Estimates, from a fitted model

# ML-estimated fundamental band gap [electron volts]; ML-estimated characteristic Debye temperature [kelvin]
Li₂Bi₂W₂I₂O₁₅: 3.33 270
BP0.8Sb0.2Se3S: 2.15 180
CuBr₂H₇.₉₉N₂Cl₂F₀.₀₁ (Cmce): 2.51 230
K₃Si₃AgSe₈: 2.46 180
AgAlGeS₄: 3.08 270
Ag0.05GdNa0.95S2 (R-3m): 3.46 290
CsTl(TeO₄)₂: 2.31 250
Mg0.99Zn0.01O: 7.67 930